Estimates, from a fitted model

For each compound: ML-estimated Debye temperature [kelvin]; ML-estimated total thermal conductivity [W/mK]
K1 O1 Zn1 = 280, 3.01
Ag1 Ga1 Nd1 = 240, 9.3
Ge1 Mg1 Sc1 = 420, 10.3
Ge1 Hf1 Ni2 = 300, 8.6
S5 Zr3 = 330, 11.5
NiAs2.6864P0.2336 = 340, 15.3
Al2 Cs2 Eu2 Ge3 S12 = 220, 0.91
Ca5 Cu3 Eu1 K2 = 170, 31.1
Al1 B1 Nb1 (Cmcm) = 650, 37.7
Ir1 P1 Zr1 = 380, 7.1
Cu1 Ge1 Lu1 = 330, 9.2
Tl2Co3S2 = 220, 1.40
CaMn3Al2ZnSi4 = 510, 4.78
Mn4 Na1 O12 Zn3 = 550, 3.83
Cd6 Sb8 Sr3 Tm2 = 200, 1.03
Sr2Pd1.3Cd1.7 = 190, 29.2
Co₀.₂₃Ni₀.₇₇Sb₃ = 260, 15.1
Zn2GeS4 (Fd-3m) = 360, 2.52
Au1 Ir3 La1 = 230, 13.9
La1 Pd3 Si2 = 300, 12.0
Mg1 Sb2 Sn1 = 220, 4.02
Ba₀.₄₂Pt₄Se₈.₈Sn₃.₂ = 190, 1.37
YOs₁.₈Fe₀.₂ = 290, 7.2
Ga₁.₈Al₁.₂CuTe₅ = 220, 2.46